Approximate values from a learned model for real and hypothetical materials

Calculations on VGe2 on ZnO(000-1) with ML-r²SCAN with HSE06 band edges (remark: this method failed a lab check) yield a ΦBn of 0.1 eV.

With ML-r²SCAN with HSE06 band edges, we obtain for Ti2Pd3 on AlN(0001) (remark: this method failed a lab check) a ΦBn of 2.9 eV.

Calculations on ErSb on β-Ga2O3(001) with ML-r²SCAN with HSE06 band edges (remark: this method failed a lab check; 4f levels left out) yield a ΦBn of 0.0 eV.

Calculations on ScH2 on GaP(110) with ML-r²SCAN with HSE06 band edges (remark: this method failed a lab check) yield a ΦBn of 1.0 eV.